Formula & Theory & Result \\
\hline
tetragonal BaSrTi2O6 (110) [perovskite (100)]/cubic GaAs (110) heterointerface & ML-r2SCAN+rVV10 with HSE06 band edges & VBO (BaSrTi2O6 relative to GaAs) -2.54 eV \\
cubic GaAs (100)/PbFCl-type LaSF (001) heterointerface & ML-r2SCAN+rVV10 with HSE06 band edges & VBO (GaAs relative to LaSF) 2.39 eV \\
tetragonal Zn3P2 (001)/cubic Si (100) heterointerface, lattice match 3 & ML-r2SCAN+rVV10 with HSE06 band edges & VBO (Zn3P2 relative to Si) 0.12 eV \\
tetragonal SnO2 (100)/tetragonal PtS (101) heterointerface & ML-r2SCAN+rVV10 with HSE06 band edges & VBO (SnO2 relative to PtS) -2.45 eV \\